Surrogate-model predictions for materials that may not exist (not calculations)

Rb2GdHoIn2Te3S4 [C2/c] by ML-r²SCAN+rVV10 -> VB1–VB2 splitting in the spin channel of the VBM 0.032 eV
K4CuTeO6 [C2] by ML-r2SCAN -> VB1–VB2 splitting in the spin channel of the VBM 0.453 eV
CsGdCdS3 [Cmcm] by ML-r²SCAN+rVV10 -> VB1–VB2 splitting in the spin channel of the VBM 0.001 eV
Ce2TeF4 [R-3m] by ML-r²SCAN+U -> VB1–VB2 splitting in the spin channel of the VBM 0.008 eV
Ni2HfO4 [P2_1/c] by ML-r²SCAN+U+rVV10 -> VB1–VB2 splitting in the spin channel of the VBM 0.002 eV
Na2PbUSe4 [P2/m] by ML-r²SCAN+rVV10 -> VB1–VB2 splitting in the spin channel of the VBM 0.284 eV
Gd3Nb2Mo3O15 [P2_12_12_1] by ML-r²SCAN+U -> VB1–VB2 splitting in the spin channel of the VBM 0.002 eV
Ca6Cr3Ga9Si2S28 [P21/c] by ML-r2SCAN -> VB1–VB2 splitting in the spin channel of the VBM 0.001 eV
Rb3InU2O9 [P3m1] by ML-r²SCAN+U -> VB1–VB2 splitting in the spin channel of the VBM 0.016 eV
CuFe5(PS4)4 [P2_1] by ML-r²SCAN+U -> VB1–VB2 splitting in the spin channel of the VBM 0.011 eV
Li4PuS5 [I4/m] by ML-r2SCAN -> VB1–VB2 splitting in the spin channel of the VBM 0.125 eV
UNCl10 [P-42m] by ML-r²SCAN+rVV10 -> VB1–VB2 splitting in the spin channel of the VBM 0.004 eV
CdNi11O18 [P1] by ML-r²SCAN+U -> VB1–VB2 splitting in the spin channel of the VBM 0.087 eV
CeYAuSe3 [Cmcm] by ML-r2SCAN -> VB1–VB2 splitting in the spin channel of the VBM 0.005 eV
Ca2CoNb2O8 [C2/c] by ML-r²SCAN+U -> VB1–VB2 splitting in the spin channel of the VBM 0.010 eV
Ge12H16F6P2O4V2 [P-1] by ML-r²SCAN+rVV10 -> VB1–VB2 splitting in the spin channel of the VBM 0.078 eV
Ra2MnRuO6 [Fm-3m] by ML-r²SCAN+U -> VB1–VB2 splitting in the spin channel of the VBM 0.259 eV
Mn11Fe(SbO4)12 [Pm] by ML-r²SCAN+U -> VB1–VB2 splitting in the spin channel of the VBM 0.255 eV
NaCrGeSe3 [P21/m] by ML-r²SCAN+rVV10 -> VB1–VB2 splitting in the spin channel of the VBM 0.184 eV
Na2BaMnV2O8 [P-3m1] by ML-r²SCAN+U -> VB1–VB2 splitting in the spin channel of the VBM 0.015 eV
Ni2CoV2O8 [Cmce] by ML-r²SCAN+U -> VB1–VB2 splitting in the spin channel of the VBM 0.016 eV
K2UCl6 [P-31m] by ML-r²SCAN+rVV10 -> VB1–VB2 splitting in the spin channel of the VBM 0.011 eV
Li2PbCo(NO2)6 [Fmmm] by ML-r2SCAN -> VB1–VB2 splitting in the spin channel of the VBM 0.252 eV
BeLuCo4O7 [Pna2_1] by ML-r²SCAN+U -> VB1–VB2 splitting in the spin channel of the VBM 0.003 eV
SrThCdMoO6 [P-1] by ML-r²SCAN+U -> VB1–VB2 splitting in the spin channel of the VBM 0.015 eV
Rb2Pt3USe6 [Fmmm] by ML-r²SCAN+rVV10 -> VB1–VB2 splitting in the spin channel of the VBM 0.113 eV
SnMo2Se4O2 [Cc] by ML-r²SCAN+rVV10 -> VB1–VB2 splitting in the spin channel of the VBM 0.255 eV
Si2VF8 [C2/c] by ML-r²SCAN+U+rVV10 -> VB1–VB2 splitting in the spin channel of the VBM 0.007 eV
GdCoB5O10 [P2_1/c] by ML-r²SCAN+U -> VB1–VB2 splitting in the spin channel of the VBM 0.001 eV
Na4LiVCl8 [P-1] by ML-r²SCAN+U+rVV10 -> VB1–VB2 splitting in the spin channel of the VBM 0.041 eV
FeSbO2I [P2_1/m] by ML-r²SCAN+rVV10 -> VB1–VB2 splitting in the spin channel of the VBM 0.115 eV
Sr2VF8 [C222] by ML-r²SCAN+U -> VB1–VB2 splitting in the spin channel of the VBM 0.808 eV